Estimated by a model fitted to DFT

* La2O3 (P-3m1), migration of interstitial Br, hexagonal, charge +3: ML-HSE06 hopping barrier for long-range diffusion 1.68 eV
* AlAs (F-43m), W_Al-V_Al pair [0], zinc-blende: surrogate r2SCAN activation energy for migration 2.12 eV
* Al2O3 (R-3c), Mn_Al with a neighbouring V_Al carrying total charge +1, corundum: surrogate r2SCAN migration barrier 2.94 eV
* ZrO2 (P21/c), interstitial Mo atoms in charge state 0, monoclinic: ML-estimated r2SCAN migration energy 2.57 eV
* rhombohedral LaAlO3, interstitial Fe atom with charge +3: ML-r2SCAN diffusion barrier 1.6 eV
* rutile GeO2, W on interstitial sites carrying total charge +1: surrogate r2SCAN migration barrier 1.71 eV
* SiC (P63mc), In migration by the interstitial mechanism, 4H, charge -1: surrogate r2SCAN migration barrier 1.92 eV
* zinc-blende GaAs, C atom at an interstitial site with charge -2: ML-predicted r2SCAN migration energy 1.04 eV